{"compound": "Cd2GeSe4", "space_group": "I-42m, No. 121", "system": "at 300 K", "method": "ML-r2SCAN+rVV10", "lattice thermal conductivity (c) [W/(m K)]": 3.0}
{"compound": "Mg5AlMn6Sc", "space_group": "P-6m2, No. 187", "method": "ML-DFT (r2SCAN)", "log moment slope with log volume": 0.6}
{"compound": "Ca3AuAl3", "space_group": "C2/m", "method": "ML-DFT (r2SCAN)", "lowest plasmon [eV]": 12}
{"compound": "ordered Sr0.5Ca0.5Co2P2", "space_group": "P3m1, No. 156", "method": "ML-DFT (r2SCAN)", "magnetisation [T]": 0.09}
{"compound": "MoVCrO6", "space_group": "C2, No. 5", "method": "ML-r2SCAN+U", "density [g/cm³]": 5.3}
{"compound": "Pb3H3PdNaO6", "space_group": "P213", "method": "ML-r2SCAN+U+rVV10 and HSE06", "largest shear d [pC/N]": 5}
{"compound": "Hf3Ir2PdIn3", "space_group": "P-62m", "method": "ML-DFT (r2SCAN)", "volume [Å³/atom]": 19}
{"compound": "ordered Sr1.5Ca0.5HNF10", "space_group": "P-1, No. 2", "method": "ML-r2SCAN + SOC", "conduction spin splitting coefficient α [eV Å]": 0.000}